crystal  symmetry  case  theory  remark  result
Ca2GaGe3  Amm2  -  ML-DFT (r2SCAN)  -  estimated energy band gap 0.00 eV
GaO(NH2)  Pmm2  -  ML-r²SCAN+rVV10  -  estimated energy band gap 3.20 eV
a-Ti21Si18Te44Se17  -  -  ML-r²SCAN+rVV10  a learned potential made the glass  modulus of elasticity 25.8 GPa
ordered Ga0.5Al0.5P (1 2 0) surface  Pna21  -  ML-DFT (r2SCAN)  -  ionisation energy 5.72 eV
C13H6F5P  P-1  -  ML-r²SCAN+rVV10  -  effective hole mass 7.2 m₀
LaDy3Al2Bi3Rh  Pmmn  (011) surface  ML-DFT (r2SCAN)  -  electron work function 3.66 eV
MoSnCa2O6  P21/c  -  ML-DFT (r2SCAN)  -  electron effective mass m* 5.3 m₀
InPO4 (indium orthophosphate)  Cmcm  Mg(In)  ML-hybrid DFT (HSE06)  further charges may be stable  (0/−) thermodynamic transition level above the valence band edge 0.66 eV
GaZnCuSe3  Cm  Nb(Ga), at the defect's most favorable μ limit  ML-r²SCAN with HSE06 band edges  further charges may be stable  formation energy with the Fermi level at midgap 1.85 eV
MgZn2CdTe4  I-42m  at 300 K  ML-r²SCAN+rVV10  -  monoisotopic lattice thermal conductivity 6.4 W/(m·K)
PrMg(100) [Pm-3m]/GeS(100) [Pnma] contact, fit 2  -  -  ML-r²SCAN+rVV10 with HSE06 band edges  this method failed a lab check; 4f levels left out  n-type Schottky barrier 0.52 eV
Ca0.5Pb0.5HfO3/BaSnO3 interface, pseudomorphic on PrScO3(001)  -  -  an ML model of a dielectric-dependent hybrid with spin–orbit coupling  this method failed a lab check  CBM of BaSnO3 relative to Ca0.5Pb0.5HfO3 -2.55 eV
InBO4  C2/c  -  ML-r²SCAN+U  without LO-TO splitting  top zone-centre optical mode 1277 cm-1
Ru(0001) on top of CaWO4(001)  -  -  ML-r²SCAN+rVV10 with HSE06 band edges  -  n-type Schottky barrier 1.46 eV
DyAg3P2WClO12 (3 1 -2) surface  C2/m  -  ML-DFT (r2SCAN)  4f levels left out  ionisation energy 6.06 eV
GaAs/GaAs0.5Sb0.5 on In0.625Al0.375P(001)  -  -  ML-HSE06 with spin–orbit coupling  this method failed a lab check  CBM of GaAs0.5Sb0.5 relative to GaAs 0.24 eV